Properties predicted by machine learning for materials that may not exist:

With ML-DFT-r2SCAN, we obtain for Cs5AuSn4 (R-3, rhombohedral) a compression modulus of 11.1 GPa.

Calculations on bilayer Al2Te3 with ML-r²SCAN+rVV10 (remark: this method failed a lab check) yield a work of adhesion (W_ad) of 0.221 J m⁻².

With ML-r²SCAN+rVV10, we obtain for a dilute Mn solute in Sb (R-3m) a solution energy relative to the elemental solute of 0.63 eV.

With ML-r²SCAN+rVV10, we obtain for the (0001) surface of Ba3As4O12Cl2 (R-3) an IP of 7.28 eV.